Neither calculated nor measured, every value below is a machine-learned model's estimate of what the named method would find. Some random noise has been added.

Question: For Ti at an interstitial site bound to a vacancy decorated with one Se on adjacent substitutional sites in diamond-cubic germanium (No. 227), what is the attachment energy (one extra neutral interstitial joining a neutral cluster, positive if bound) in estimated hybrid DFT (HSE06)? Answer: 2.8 eV.
With exchange and correlation described by estimated hybrid DFT (HSE06), the association energy for neutral defects (positive means attraction) for a Cr–Mn defect pair (CrTi–MnTi) in rutile (titanium(IV) oxide) is 1.2 eV.
The estimated DFT (r2SCAN) prediction for the dopant segregation energy (best interface site relative to the semiconductor interior, negative if the interface is preferred) of Ga on a host lattice site at the buried interface of GdSi-covered SiGe (001) (remark: an idealized interface) is -0.7 eV.
Estimated hybrid DFT (HSE06) binding energy (neutral defects, energy released on pairing) for W on Si's site next to interstitial vanadium in Si2N2O (Cmc21): 5.39 eV.
The estimated hybrid DFT (HSE06) prediction for the pair binding energy (neutral defects, positive means attraction) of an interstitial W atom complexed with Pt at the Ge position (Wᵢ–Pt_Ge) in zincblende SiGe (F4̄3m, alloy with ordered site occupancy) is about 2.1 eV.
Checked the estimated DFT (r2SCAN) solute segregation energy (energy with the dopant at its preferred interface site less that with it in the semiconductor) for the Hf_i defect at the junction of ZrMo₂ and Si (111) (remark: an idealized interface) and got -2.2 eV.
[estimated DFT (r2SCAN)] The work of separation after relaxation for an interface holding O at an areal density of 8.8 nm^-2 between Pd (111) and ZnWO₄ (010) (wolframite type) (remark: not checked against measurements) is 0.1 J/m^2.
Estimated DFT (r2SCAN) minimum segregation energy (interface minus semiconductor interior, at the most favourable site) for Mg occupying one Si site at the buried interface of Nb₃Ge-covered Si (001) (remark: an idealized interface): -3.2 eV.
